# ML estimates for known or invented materials (not simulated directly)

With ML-r2SCAN, we obtain for CaMg<sub>7</sub>Zn<sub>16</sub>As<sub>16</sub> in C2/m a maximum longitudinal phonon frequency at the Gamma point of 296 cm⁻¹.
Calculations on LaAgBaAs2 in P3m1 with ML-r2SCAN yield a maximum longitudinal phonon frequency at the Gamma point of 186 cm⁻¹.
Calculations on Y<sub>3</sub>BiTe<sub>6</sub> in R-3 with ML-r2SCAN+rVV10 yield a maximum longitudinal phonon frequency at the Gamma point of 194 cm⁻¹.
With ML-r2SCAN, we obtain for InGeSbO<sub>6</sub> in P312 a maximum longitudinal phonon frequency at the Gamma point of 745 cm⁻¹.
Calculations on Pd<sub>2</sub>V<sub>2</sub>O<sub>7</sub> in C2/c with ML-r2SCAN yield a maximum longitudinal phonon frequency at the Gamma point of 970 cm⁻¹.
With ML-r2SCAN, we obtain for Th<sub>2</sub>(CN<sub>2</sub>)N<sub>2</sub> in P-3m1 a maximum longitudinal phonon frequency at the Gamma point of 2160 cm⁻¹.
Calculations on Ca2TiS4 in P21/m with ML-r2SCAN+rVV10 yield a maximum longitudinal phonon frequency at the Gamma point of 504 cm⁻¹.
With ML-r2SCAN+rVV10, we obtain for Ca<sub>6</sub>TeSe<sub>3</sub>S<sub>2</sub> in Cmcm a maximum longitudinal phonon frequency at the Gamma point of 311 cm⁻¹.
With ML-r2SCAN, we obtain for CaSO4 in I41/amd a maximum longitudinal phonon frequency at the Gamma point of 1244 cm⁻¹.
Calculations on Sr2(CN2)F2 in P-3m1 with ML-r2SCAN yield a maximum longitudinal phonon frequency at the Gamma point of 2224 cm⁻¹.
With ML-r2SCAN+rVV10, we obtain for GaGeSbSe in P3m1 a maximum longitudinal phonon frequency at the Gamma point of 273 cm⁻¹.
Calculations on Na8MnCl4F7 in F-43m with ML-r2SCAN+rVV10 yield a maximum longitudinal phonon frequency at the Gamma point of 447 cm⁻¹.
Calculations on CrZr<sub>2</sub>Ni<sub>4</sub>Bi<sub>2</sub>Sb<sub>2</sub> in I-42m with ML-r2SCAN yield a maximum longitudinal phonon frequency at the Gamma point of 259 cm⁻¹.
With ML-r2SCAN, we obtain for Ba2Pt3O8 in F-43m a maximum longitudinal phonon frequency at the Gamma point of 619 cm⁻¹.
Calculations on Cu<sub>2</sub>SiS<sub>3</sub> in Cc with ML-r2SCAN yield a maximum longitudinal phonon frequency at the Gamma point of 565 cm⁻¹.
With ML-r2SCAN, we obtain for La<sub>4</sub>Tl<sub>3</sub>Fe<sub>3</sub>Cu<sub>8</sub>S<sub>20</sub> in I-42m a maximum longitudinal phonon frequency at the Gamma point of 389 cm⁻¹.
With ML-r2SCAN, we obtain for Ca<sub>2</sub>PtH<sub>4</sub> in Pmmn a maximum longitudinal phonon frequency at the Gamma point of 1731 cm⁻¹.
Calculations on sodium indium tungstate (NaInW<sub>2</sub>O<sub>8</sub>) in C2/c with ML-r2SCAN yield a maximum longitudinal phonon frequency at the Gamma point of 961 cm⁻¹.
With ML-r2SCAN+rVV10, we obtain for MgZnSnSe<sub>4</sub> in I-4 a maximum longitudinal phonon frequency at the Gamma point of 310 cm⁻¹.
Calculations on LuI3 in R-3 with ML-r2SCAN+rVV10 yield a maximum longitudinal phonon frequency at the Gamma point of 170 cm⁻¹.
Calculations on Hf3O2(SeO3) in Cmc21 with ML-r2SCAN+rVV10 yield a maximum longitudinal phonon frequency at the Gamma point of 781 cm⁻¹.
Calculations on CdCuZnAs<sub>2</sub> in P3m1 with ML-r2SCAN yield a maximum longitudinal phonon frequency at the Gamma point of 234 cm⁻¹.
With ML-r2SCAN, we obtain for Li<sub>5</sub>Zr<sub>6</sub>Ge<sub>4</sub>N<sub>15</sub> in Pbca a maximum longitudinal phonon frequency at the Gamma point of 827 cm⁻¹.
With ML-r2SCAN, we obtain for spinel magnesium cobaltite a maximum longitudinal phonon frequency at the Gamma point of 731 cm⁻¹.
With ML-r2SCAN+rVV10, we obtain for Ca<sub>3</sub>GeSe<sub>4</sub> in Pmm2 a maximum longitudinal phonon frequency at the Gamma point of 261 cm⁻¹.
Calculations on Mg2Zn7F18 in P-1 with ML-r2SCAN yield a maximum longitudinal phonon frequency at the Gamma point of 574 cm⁻¹.
With ML-r2SCAN, we obtain for Ba10(AsO4)6S in P-3 a maximum longitudinal phonon frequency at the Gamma point of 877 cm⁻¹.
Calculations on Ba<sub>2</sub>GaO<sub>3</sub> in Pc with ML-r2SCAN yield a maximum longitudinal phonon frequency at the Gamma point of 663 cm⁻¹.
With ML-r2SCAN, we obtain for Ba10(PO4)6Se in P-3 a maximum longitudinal phonon frequency at the Gamma point of 1111 cm⁻¹.
With ML-r2SCAN, we obtain for Rb<sub>2</sub>WO<sub>3</sub>S in C2/m a maximum longitudinal phonon frequency at the Gamma point of 945 cm⁻¹.
With ML-r2SCAN, we obtain for BaNiCr<sub>2</sub>O<sub>8</sub> in R-3 a maximum longitudinal phonon frequency at the Gamma point of 987 cm⁻¹.
With ML-r2SCAN, we obtain for Li<sub>2</sub>Sc<sub>2</sub>ZrS<sub>6</sub> in P-31m a maximum longitudinal phonon frequency at the Gamma point of 396 cm⁻¹.